Estimates for ideal, clean interfaces

With ML-estimated r2SCAN+rVV10, we obtain for the tetragonal CuAu(001)/defect chalcopyrite ZnIn₂Se₄(100) interface (remark: this method failed a lab check: work of separation) a work of separation W_sep of 1.45 J/m^2.
Calculations on the cubic Laves phase MgCu₂(110)/rhombohedral RbDyO₂(101̄4) interface with ML-estimated r2SCAN+rVV10 (remark: this method failed a lab check: work of separation) yield a work of separation W_sep of 1.26 J/m^2.
With ML-estimated r2SCAN+rVV10, we obtain for the orthorhombic Sr₂SnS₄(010)/orthorhombic perovskite BaTiO₃(010) interface a work of separation W_sep of 1.07 J/m^2.
With ML-estimated r2SCAN+rVV10, we obtain for P63/mcm Hf5Si3(10-10) on P63/mmc WS2(0001) (remark: this method failed a lab check: work of separation) a work of separation W_sep of 1.81 J/m^2.